# Surrogate-model predictions for possibly hypothetical materials

ML-HSE06 + SOC predicts that the Al0.375In0.625P/In0.4375Al0.4375Ga0.125As interface on a (110) InP substrate has an estimated band gap of In0.4375Al0.4375Ga0.125As of 1.27 eV.

ML-HSE06 + SOC predicts that the Cd0.625Zn0.375Se/GaSb interface on a (110) In0.482Al0.518As substrate has an estimated band gap of GaSb of 0.583 eV.

ML-HSE06 + SOC predicts that Al0.1875Ga0.8125As/Al0.6875Ga0.3125As0.8125Sb0.1875 on GaAs0.75P0.25(001) has an estimated band gap of Al0.6875Ga0.3125As0.8125Sb0.1875 of 1.40 eV.

ML-HSE06 + SOC gives the AlSb0.75P0.25/Ga0.8125Al0.1875Sb interface on a (001) InAs substrate an estimated band gap of Al0.1875Ga0.8125Sb of 0.82 eV.

ML-HSE06 + SOC predicts that the Zn0.375Cd0.3125Mg0.3125Se/Al0.6875In0.3125As interface on a (001) In0.75Al0.25As substrate has an estimated band gap of In0.3125Al0.6875As of 1.56 eV.

ML-HSE06 + SOC predicts that the GaSb0.4375As0.5625/In0.4375Al0.5625As0.25Sb0.75 interface on a (001) GaAs substrate has an estimated band gap of In0.4375Al0.5625As0.25Sb0.75 of 0.69 eV.

ML-HSE06 + SOC gives the Al0.8125In0.1875P/In0.3125Al0.6875As0.75P0.25 interface on a (110) In0.3125Ga0.6875P substrate an estimated band gap of In0.3125Al0.6875As0.75P0.25 of 1.47 eV.

ML-HSE06 + SOC gives the In0.1875Al0.8125As0.3125Sb0.6875/Al0.5Ga0.5As0.375Sb0.625 interface on a (001) InAs substrate an estimated band gap of Al0.5Ga0.5As0.375Sb0.625 of 1.05 eV.

ML-HSE06 + SOC predicts that InP0.8125Sb0.1875/In0.1875Ga0.8125Sb on In0.75Al0.25As(001) has an estimated band gap of In0.1875Ga0.8125Sb of 0.467 eV.

ML-HSE06 + SOC predicts that the Hg0.5Zn0.375Mg0.125S/In0.0625Al0.9375As0.9375Sb0.0625 interface on a (001) AlAs0.375P0.625 substrate has an estimated band gap of In0.0625Al0.9375As0.9375Sb0.0625 of 1.49 eV.

ML-HSE06 + SOC predicts that the AlP0.8125As0.1875/Ga0.375Al0.625As interface on a (001) InP substrate has an estimated band gap of Al0.625Ga0.375As of 1.54 eV.

ML-HSE06 + SOC predicts that the InP0.25As0.75/In0.125Al0.5625Ga0.3125Sb interface on a (001) InAs substrate has an estimated band gap of In0.125Al0.5625Ga0.3125Sb of 1.17 eV.

ML-HSE06 + SOC predicts that the Al0.8125Ga0.1875As0.1875Sb0.8125/In0.6875Ga0.3125As0.4375Sb0.5625 interface on a (001) GaSb substrate has an estimated band gap of In0.6875Ga0.3125As0.4375Sb0.5625 of 0.157 eV.

ML-HSE06 + SOC gives the AlAs/In0.125Ga0.875As0.6875P0.3125 interface on a (110) Ge substrate an estimated band gap of In0.125Ga0.875As0.6875P0.3125 of 1.43 eV.

ML-HSE06 + SOC gives InSb/In0.1875Ga0.8125Sb on GaSb(001) an estimated band gap of In0.1875Ga0.8125Sb of 0.432 eV.

ML-HSE06 + SOC predicts that the Al0.25In0.75As/In0.3125Ga0.6875As0.625Sb0.375 interface on a (001) GaSb substrate has an estimated band gap of In0.3125Ga0.6875As0.625Sb0.375 of 0.238 eV.

ML-HSE06 + SOC predicts that the Sn0.125Ge0.875/Si0.09375Ge0.78125Sn0.125 interface on a (110) Ge substrate has an estimated band gap of Si0.09375Ge0.78125Sn0.125 of 0.447 eV.

ML-HSE06 + SOC predicts that the Ga0.25Al0.75As/ZnSe0.8125S0.1875 interface on a (110) Ge substrate has an estimated band gap of ZnS0.1875Se0.8125 of 2.36 eV.

ML-HSE06 + SOC gives the AlSb0.625As0.375/Mg0.5Zn0.5Te interface on a (001) InP substrate an estimated band gap of Zn0.5Mg0.5Te of 2.00 eV.

ML-HSE06 + SOC gives the Ga0.375In0.625As/Al0.25Ga0.75As0.1875P0.8125 interface on a (110) In0.375Al0.3125Ga0.3125P substrate an estimated band gap of Al0.25Ga0.75As0.1875P0.8125 of 1.95 eV.

ML-HSE06 + SOC predicts that the In0.125Al0.5625Ga0.3125N/In0.125Al0.75Ga0.125N interface on a (10−10) GaN substrate has an estimated band gap of In0.125Al0.75Ga0.125N of 3.93 eV.

ML-HSE06 + SOC gives the Mg0.8125Cd0.1875Te/CdTe0.6875S0.3125 interface on a (001) Hg0.625Mg0.375Te substrate an estimated band gap of CdS0.3125Te0.6875 of 1.06 eV.

ML-HSE06 + SOC gives In0.9375Al0.0625P/AlAs0.125Sb0.875 on InP(110) an estimated band gap of AlAs0.125Sb0.875 of 1.02 eV.

ML-HSE06 + SOC gives the In0.75Ga0.25As0.75P0.25/Cd0.75Hg0.25Se interface on a (110) GaSb substrate an estimated band gap of Hg0.25Cd0.75Se of 0.89 eV.